A fitted model's guesses for materials that may not exist (not simulated directly).

ML-r2SCAN with HSE06's shift predicts that amorphous B52Si48 oxynitride with 44% N (remark: a learned potential made the glass; this method failed a lab check) has an estimated Tauc gap of 5.07 eV.
ML-r2SCAN with HSE06's shift gives amorphous Te76Zr24 oxynitride with 25% N (remark: a learned potential made the glass; this method failed a lab check) an estimated Tauc gap of 3.00 eV.
ML-r2SCAN with HSE06's shift predicts that a-Ge-Sb-As (46 at.% Sb and 7 at.% As, balance Ge) (remark: a learned potential made the glass; this method failed a lab check) has an estimated Tauc gap of 0.27 eV.
ML-r2SCAN with HSE06's shift predicts that amorphous As41In22Se37 (remark: a learned potential made the glass; this method failed a lab check) has an estimated Tauc gap of 1.02 eV.
ML-r2SCAN with HSE06's shift predicts that a-Se-Zr (44 at.% Zr, balance Se) (remark: a learned potential made the glass; this method failed a lab check) has an estimated Tauc gap of 2.36 eV.
ML-r2SCAN with HSE06's shift gives a-Se-Ge-Sb (15 at.% Ge and 11 at.% Sb, balance Se) (remark: a learned potential made the glass; this method failed a lab check) an estimated Tauc gap of 1.58 eV.
ML-r2SCAN with HSE06's shift predicts that amorphous Ti60Si28Fe12 oxide (remark: a learned potential made the glass; this method failed a lab check) has an estimated Tauc gap of 4.19 eV.
ML-r2SCAN with HSE06's shift predicts that a-Si$_{34.4}$Zr$_{4.7}$O$_{26.2}$N$_{34.7}$ (remark: a learned potential made the glass; this method failed a lab check) has an estimated Tauc gap of 3.75 eV.